formula, space group, case, theory, remark, result
a-Te0.88Se0.1Ge0.02, -, -, ML-r2SCAN with HSE06's shift, a learned potential made the glass; this method failed a lab check, estimated Tauc gap 0.51 eV
Li2GeO3, Cmc21, "O-site F, at the chemical potential limit most favorable to the defect", ML-r2SCAN with HSE06 band edges, further charges may be stable, midgap formation energy 0.56 eV
LiLu8Co2Ge16, Cmme, (201) surface plane, "ML-BEEF-vdW, on RPBE's structures", -, adsorption energy ΔE_ads of CH3 calculated with the BEEF-vdW functional 0.47 eV
Sc3Os2Tl, P4/mmm, (102) surface, ML-r²SCAN, -, vacuum work function 3.83 eV